bilayer Li3TeO3(OH)
functional: ML-r²SCAN+rVV10
remark: this method failed a lab check
W_sep: 0.290 J m⁻²

bilayer Mn₂PS₂
functional: ML-r²SCAN+rVV10
remark: this method failed a lab check
W_sep: 0.386 J m⁻²